Within ML-r2SCAN+rVV10, lithium(111) on rhodium silicide (100) (remark: this method failed a lab check) is found to have a work of separation of 2.25 J/m².
tantalum hemicarbide (01-11) on magnesium hydride (101) was studied in ML-r2SCAN+rVV10 (remark: this method failed a lab check), where its work of separation equals 1.97 J/m².
aluminum arsenide (110) on hexagonal molybdenum disulfide (0001) was studied in ML-r2SCAN+rVV10 (remark: this method failed a lab check), where its work of separation equals 0.23 J/m².
Ti5Se4(100) on rubidium bromide (110), fit 3 was studied in ML-r2SCAN+rVV10 (remark: this method failed a lab check), where its work of separation equals 0.30 J/m².
ScPd3(110) on gallium phosphide (110) was studied in ML-r2SCAN+rVV10 (remark: this method failed a lab check), where its work of separation equals 2.67 J/m².
Within ML-r2SCAN+rVV10, titanium hydride (101) on silicon(110), fit 2 (remark: this method failed a lab check) is found to have a work of separation of 2.01 J/m².
Within ML-r2SCAN+rVV10, NbRu(111) on gallium phosphide (100) (remark: this method failed a lab check) is found to have a work of separation of 3.64 J/m².
yttrium dihydride (111) on magnesium fluoride (100) was studied in ML-r2SCAN+rVV10 (remark: this method failed a lab check), where its work of separation equals 0.75 J/m².
Within ML-r2SCAN+rVV10, TaRu(110) on hexagonal carbon(0001) (remark: this method failed a lab check) is found to have a work of separation of 1.03 J/m².
Pm-3m YPt3(100) on R-3m Bi(0001) was studied in ML-r2SCAN+rVV10 (remark: this method failed a lab check), where its work of separation equals 2.11 J/m².
Within ML-r2SCAN+rVV10, P4mm PbTiO3(100) on P-4m2 HgCdTe2(100) [zincblende (110)], fit 2 (remark: this method failed a lab check) is found to have a work of separation of 0.39 J/m².
Within ML-r2SCAN+rVV10, LuIr2(100) on nickel monosilicide (001) (remark: this method failed a lab check) is found to have a work of separation of 4.20 J/m².